Surrogate-model predictions

crystal & space group & case & theory & remark & result \\
\hline
alpha-aluminium oxide & R-3c, No. 167 & Re–Y defect pair (Re_Al–Y_Al) & ML-predicted HSE06 & shallow levels aren't counted & (+4/+3) transition level above the valence band 0.77 eV \\
diamond cubic Si & Fd-3m & vacancy of Si next to interstitial C & estimated HSE06 & shallow levels aren't counted & (0/-1) acceptor level above the valence band 0.93 eV \\
diamond-cubic germanium & - & diffusion of interstitial Nb, neutral charge state & estimated HSE06 & - & migration barrier 1.67 eV \\
h-boron nitride & P6₃/mmc, No. 194 & C–Ta defect pair (C_B–Ta_B) & ML-HSE06 & shallow levels aren't counted & (+1/0) donor level above the valence band 3.54 eV \\
zinc-blende InP & F-43m & Si on In's site next to interstitial Ni & surrogate HSE06 & - & pair binding energy (energy released on pairing) for neutral pair from neutral constituents 0.15 eV \\
rock-salt zirconium mononitride & - & diffusion of the Pt_N-Va_N complex & ML-estimated r2SCAN & - & migration barrier 3.84 eV \\
2H-tungsten(IV) selenide & P6₃/mmc, No. 194 & vacancy–K defect pair (Va_W–Kᵢ) & ML-HSE06 & - & pair binding energy (energy released on pairing) for (Va_W–Kᵢ)[+1] from Va_W[0] + Kᵢ[+1] 0.46 eV \\
ordered zinc-blende In₀.₅Ga₀.₅As & - & diffusion of interstitial Ru, neutral charge state & estimated r2SCAN & - & migration barrier 0.62 eV \\
monoclinic zirconium oxide & P2₁/c, No. 14 & F–Be defect pair (F_O–Beᵢ) & ML-estimated HSE06 & shallow levels aren't counted & (+1/-1) transition level above the valence band 4.84 eV \\
low quartz (silicon dioxide) & - & Mg–Na defect pair (Mg_Si–Na_Si) & estimated HSE06 & - & pair binding energy (energy released on pairing) for neutral pair from neutral constituents 4.11 eV \\
m-hafnium dioxide & - & Mn–O defect pair (Mn_Hf–Oᵢ) & estimated HSE06 & - & pair binding energy (energy released on pairing) for neutral pair from neutral constituents 0.51 eV \\
quartz-type germanium oxide & - & Ga–Lu defect pair (Ga_O–Lu_Ge) & surrogate HSE06 & shallow levels aren't counted & (-1/-2) double acceptor level above the valence band 5.02 eV \\
HfZrO4 & Pc & Li on Hf's site next to interstitial Cr, an ordered alloy & estimated HSE06 & - & pair binding energy (energy released on pairing) for neutral pair from neutral constituents 7.72 eV \\
ZrSiO4 & I41/amd & I migration by the vacancy mechanism, zircon-type, on O's site, paired with a vacancy of O, charge +1 & estimated r2SCAN & - & migration barrier 3.89 eV \\
4H-SiC & P63mc & C on Si's site next to Pt on Si's site & ML-HSE06 & shallow levels aren't counted & (-2/-3) triple acceptor level above the valence band 3.03 eV \\
zinc-blende cadmium(II) telluride & - & Ag–C defect pair (Ag_Cd–Cᵢ) & ML-predicted HSE06 & - & pair binding energy (energy released on pairing) for Fermi energy at the conduction band edge 0.23 eV \\
indium gallium zinc oxide (InGaZnO₄) & P2/m, No. 10 & Ge–Ta defect pair (Ge_Ga–Ta_Zn), modeled as an ordered alloy & surrogate HSE06 & - & pair binding energy (energy released on pairing) for (Ge_Ga–Ta_Zn)[+2] from Ge_Ga[+1] + Ta_Zn[+1] -0.27 eV \\
wurtzite gallium(III) nitride & - & Hf–Mo defect pair (Hf_Ga–Mo_Ga) & ML-HSE06 & - & pair binding energy (energy released on pairing) for (Hf_Ga–Mo_Ga)[+1] from Hf_Ga[+1] + Mo_Ga[0] 0.25 eV \\
zinc-blende GaAs & F-43m & As on Ga's site next to Sr on Ga's site & surrogate HSE06 & shallow levels aren't counted & (+1/0) donor level above the valence band 0.82 eV \\
hafnium orthosilicate (HfSiO₄) & I4₁/amd, No. 141 & Ga–Zn defect pair (Ga_Hf–Zn_Hf) & ML-HSE06 & - & pair binding energy (energy released on pairing) for (Ga_Hf–Zn_Hf)[-3] from Ga_Hf[-1] + Zn_Hf[-2] -0.48 eV \\
monoclinic gallia & - & Fe–Y defect pair (Fe_Ga–Y_Ga) & ML-predicted HSE06 & shallow levels aren't counted & (+1/0) donor level above the valence band 0.78 eV \\
B1 magnesia & - & Sc–Mn defect pair (Sc_Mg–Mnᵢ) & surrogate HSE06 & shallow levels aren't counted & (+5/+4) transition level below the conduction band 6.09 eV \\
cubic scandium(III) oxide & - & C–S defect pair (C_O–S_O) & estimated HSE06 & shallow levels aren't counted & (+1/0) donor level above the valence band 3.21 eV \\
tetragonal rutile stannic oxide & - & I–Si defect pair (I_O–Si_Sn) & ML-HSE06 & - & pair binding energy (energy released on pairing) for neutral pair from neutral constituents 0.78 eV \\